{"formula": "P63/mmc Ru(0001) on R3m GeTe(11-20)", "xc": "ML-r²SCAN+rVV10 with HSE06 band edges", "remark": "this method failed a lab check", "barrier height ΦBn [eV]": 0.4}
{"formula": "P63/mmc Zr2InN(0001) on P21/c NdCuS2(001)", "xc": "ML-r²SCAN+rVV10 with HSE06 band edges", "remark": "this method failed a lab check; 4f levels left out", "barrier height ΦBn [eV]": 0.7}
{"formula": "P-62m TaN(11-20) on P-4m2 AlInP2(001) [zincblende (100)]", "xc": "ML-r²SCAN+rVV10 with HSE06 band edges", "remark": "this method failed a lab check", "barrier height ΦBn [eV]": 1.8}
{"formula": "Ni₃S₂ (011̄2)/AlN (101̄0) contact", "xc": "ML-r²SCAN+rVV10 with HSE06 band edges", "remark": "this method failed a lab check", "barrier height ΦBn [eV]": 3.1}
{"formula": "Ti₂GaN (0001)/HfS₂ (0001) contact", "xc": "ML-r²SCAN+rVV10 with HSE06 band edges", "remark": "this method failed a lab check", "barrier height ΦBn [eV]": 0.2}
{"formula": "TiSb₂ (101)/CdCl₂ (0001) contact", "xc": "ML-r²SCAN+rVV10 with HSE06 band edges", "remark": "this method failed a lab check", "barrier height ΦBn [eV]": 0.4}
{"formula": "Ni₃S₂ (213̄1)/monoclinic Ga₂O₃ (100) contact", "xc": "ML-r²SCAN+rVV10 with HSE06 band edges", "remark": "this method failed a lab check", "barrier height ΦBn [eV]": 0.7}
{"formula": "Pnma TiSi(210) on I4/mmm La2O2Te(101)", "xc": "ML-r²SCAN+rVV10 with HSE06 band edges", "remark": "this method failed a lab check", "barrier height ΦBn [eV]": 1.7}
{"formula": "Hf (101̄1)/HfS₂ (0001) contact", "xc": "ML-r²SCAN+rVV10 with HSE06 band edges", "remark": "this method failed a lab check", "barrier height ΦBn [eV]": 0.2}
{"formula": "I41md TaP(101) on I4/mmm Ba4Sb2O(001)", "xc": "ML-r²SCAN+rVV10 with HSE06 band edges", "remark": "this method failed a lab check", "barrier height ΦBn [eV]": 0.3}
{"formula": "Pd₂Ge (101̄0)/Ca₄Bi₂O (001) contact", "xc": "ML-r²SCAN+rVV10 with HSE06 band edges", "remark": "this method failed a lab check", "barrier height ΦBn [eV]": 0.8}
{"formula": "P42/mnm IrO2(100) on I4/m XeIF7(112), fit 4", "xc": "ML-r²SCAN+rVV10 with HSE06 band edges", "remark": "this method failed a lab check", "barrier height ΦBn [eV]": 1.4}
{"formula": "Zn (0001)/Sr₂Sn (001) contact", "xc": "ML-r²SCAN+rVV10 with HSE06 band edges", "remark": "this method failed a lab check", "barrier height ΦBn [eV]": 0.4}
{"formula": "W₂B (101)/LiO (112̄0) contact", "xc": "ML-r²SCAN+rVV10 with HSE06 band edges", "remark": "this method failed a lab check", "barrier height ΦBn [eV]": 1.7}
{"formula": "PtCoO₂ (0001)/Ba₅Ta₄O₁₅ (0001) contact", "xc": "ML-r²SCAN+rVV10 with HSE06 band edges", "remark": "this method failed a lab check", "barrier height ΦBn [eV]": 0.4}
{"formula": "NbP (101)/LaOCl (001) contact", "xc": "ML-r²SCAN+rVV10 with HSE06 band edges", "remark": "this method failed a lab check", "barrier height ΦBn [eV]": 1.6}
{"formula": "MoSi₂ (001)/ZnPdF₆ (0001) contact", "xc": "ML-r²SCAN+rVV10 with HSE06 band edges", "remark": "this method failed a lab check", "barrier height ΦBn [eV]": 0.6}
{"formula": "P63/mmc WB2(0001) on P63/mmc SrAgP(10-12), fit 2", "xc": "ML-r²SCAN+rVV10 with HSE06 band edges", "remark": "this method failed a lab check", "barrier height ΦBn [eV]": 0.6}
{"formula": "TiSi₂ (010) [Cmcm]/Ba₂CaWO₆ (112) contact", "xc": "ML-r²SCAN+rVV10 with HSE06 band edges", "remark": "this method failed a lab check", "barrier height ΦBn [eV]": 0.4}
{"formula": "Al (111)/NaRhO₂ (0001) contact", "xc": "ML-r²SCAN+rVV10 with HSE06 band edges", "remark": "this method failed a lab check", "barrier height ΦBn [eV]": 2.1}
{"formula": "Au (100)/NiFe₂O₄ (100) [spinel (110)] contact", "xc": "ML-r²SCAN+rVV10 with HSE06 band edges", "remark": "this method failed a lab check", "barrier height ΦBn [eV]": 1.0}
{"formula": "Cmcm TiSi2(010) on Pm-3m K3OI(100)", "xc": "ML-r²SCAN+rVV10 with HSE06 band edges", "remark": "this method failed a lab check", "barrier height ΦBn [eV]": 0.0}
{"formula": "ZrSiS (001)/La₂O₂S (0001) contact", "xc": "ML-r²SCAN+rVV10 with HSE06 band edges", "remark": "this method failed a lab check", "barrier height ΦBn [eV]": 2.6}
{"formula": "Ru₅Si₃ (110)/Ba₂SnO₄ (001) contact", "xc": "ML-r²SCAN+rVV10 with HSE06 band edges", "remark": "this method failed a lab check", "barrier height ΦBn [eV]": 1.0}
{"formula": "Cu (100)/NdRhO₃ (001) contact", "xc": "ML-r²SCAN+rVV10 with HSE06 band edges", "remark": "this method failed a lab check; 4f levels left out", "barrier height ΦBn [eV]": 1.0}
{"formula": "Ag (110)/LaOBr (001) contact", "xc": "ML-r²SCAN+rVV10 with HSE06 band edges", "remark": "this method failed a lab check", "barrier height ΦBn [eV]": 1.0}
{"formula": "Pt (111)/Ba₂PdF₆ (100) contact", "xc": "ML-r²SCAN+rVV10 with HSE06 band edges", "remark": "this method failed a lab check", "barrier height ΦBn [eV]": 1.5}
{"formula": "V₂AlC (0001)/trigonal La₂O₃ (0001) contact", "xc": "ML-r²SCAN+rVV10 with HSE06 band edges", "remark": "this method failed a lab check", "barrier height ΦBn [eV]": 1.0}
{"formula": "CuMnAs (001)/InF₃ (011̄2) contact", "xc": "ML-r²SCAN+rVV10 with HSE06 band edges", "remark": "this method failed a lab check", "barrier height ΦBn [eV]": 0.7}
{"formula": "ScGe (001)/PoO₂ (111) contact", "xc": "ML-r²SCAN+rVV10 with HSE06 band edges", "remark": "this method failed a lab check", "barrier height ΦBn [eV]": -0.4}
{"formula": "Au (110)/LaCuOS (102) contact", "xc": "ML-r²SCAN+rVV10 with HSE06 band edges", "remark": "this method failed a lab check", "barrier height ΦBn [eV]": 2.0}
{"formula": "W₂B (101)/AgGaS₂ (101) contact", "xc": "ML-r²SCAN+rVV10 with HSE06 band edges", "remark": "this method failed a lab check", "barrier height ΦBn [eV]": 0.9}